Approximate values from a learned model for possibly hypothetical materials.

InGe3N5 [P212121], neutral N vacancy, N-rich | ML-r2SCAN | ΔEf 1.59 eV